Crystal; Space group; Functional; ε(0)
triclinic Ag2Al3Li4O12Pr2Sc; P-1; ML-r2SCAN; 15.3
Ca2ZrSi4O12; P21/m; ML-r2SCAN; 9.5
triclinic Ge4Li2Ni3O12; P-1; ML-PBE0; 9.7
tetragonal GeO4Th; I4_1/a; ML-r2SCAN; 17.6
BeZn7Te7Se; P-1; ML-r2SCAN and r2SCAN+rVV10; 10.1
rhombohedral CaMgO6Ti2; R3; ML-r2SCANh; 19.0
SmAlO4; I4122; ML-r2SCAN+U and HSE06; 10.0
trigonal Ca7CuO16Zn8; P3c1; ML-r2SCANh; 14.1
monoclinic CuLa6Mo5O26Tm; P2/c; ML-r2SCAN; 20.3
ScAs2S4; P1; ML-r2SCAN and r2SCAN+rVV10; 15.7
rhombohedral LiO2Y; R-3m; ML-r2SCAN; 23.2
monoclinic KSTl; C2/m; ML-r2SCAN; 10.7
NaBaYWO6; F-43m; ML-HSE06; 41.2
Rb2PdCl4; P4/mmm; ML-r2SCAN and r2SCAN+rVV10; 4.37
monoclinic BaO5Ti2; C2; ML-r2SCAN; 34.5
Bi2CdSe4; R-3m; ML-r2SCAN and r2SCAN+rVV10; 48.5